# Values estimated by a neural network for possibly hypothetical materials

Within ML-r²SCAN+rVV10, NbAsIO$_7$ in P$\bar{1}$ (remark: without LO-TO splitting) is found to have a maximum zone-center phonon frequency (no LO-TO splitting) of 976 cm^-1.
Within ML-PBEsol, Cu$_6$Ba$_2$Ge in P$\bar{1}$ is found to have a shear modulus μ of 20.3 GPa.
Within ML-r²SCAN+rVV10, a-Zr$_{0.61}$Mg$_{0.26}$La$_{0.13}$O$_{0.67}$N$_{0.67}$ (remark: a learned potential made the glass) is found to have a formation energy E$_f$ of -2.46 eV per atom.
A (10-1)-oriented surface of monoclinic K2BaUSe4 in P2/m was studied in ML-r²SCAN+rVV10, where its surface formation energy equals 0.42 J/m².
the Au(111)–HfSe$_2$ monolayer interface was studied in ML-r²SCAN+rVV10 with HSE06 band edges (remark: this method failed a lab check), where its Φ$_{Bn}$ equals 0.25 eV.
orthorhombic aluminium molybdate was studied in ML-HSE06, where its shear modulus μ equals 40.8 GPa.
the (011) CaDyLuTa$_2$CrBi$_6$ surface in C222$_1$ was studied in ML-r2SCAN, where its surface formation energy equals 0.77 J/m².
MnReSbO$_7$ in P$\bar{3}$ was studied in ML-r²SCAN+U and HSE06, where its ε$_s$ equals 8.4.
Within ML-HSE06, Ru$_2$SbP in P2$_1$/m is found to have an estimated band gap E$_g$ of 0.00 eV.
Within ML-r2SCAN, Ba$_4$Cr$_7$Ni$_{14}$Te$_{24}$ in P1 is found to have an electron-phonon resistivity at 300 K of 221 μΩ-cm.
C17H14ClAsO2 in P-1 was studied in ML-HSE06, where its estimated band gap E$_g$ equals 4.04 eV.
Within ML-r2SCAN, LaY(BO$_3$)$_2$ in P1 is found to have an estimated band gap E$_g$ of 5.17 eV.
the (001) BaTa$_{18}$Mo$_{16}$Si$_4$ surface in P4/mmm was studied in ML-r²SCAN+rVV10, where its work function Φ equals 1.99 eV.
The Sb_Cd–Cd_Sb double antisite in CdSb$_2$ in I4$_1$22 (charge: 0) was studied in ML-r²SCAN+rVV10, where its E$_f$ (close antisite pair) equals 1.50 eV.
Within ML-HSE06 with spin–orbit coupling, ZnS0.125Se0.875/Zn0.25Mg0.75Se on GaAs(001) (remark: this method failed a lab check) is found to have a valence-band edge of ZnS$_{0.125}$Se$_{0.875}$ above that of Zn$_{0.25}$Mg$_{0.75}$Se of 0.52 eV.
Within ML-r2SCAN, a neutral Ru vacancy defect ($\mathrm{Vac_{Ru}}$) in GeRuPb$_2$S$_2$ in Cm (Ru-rich) is found to have a formation energy of 1.52 eV.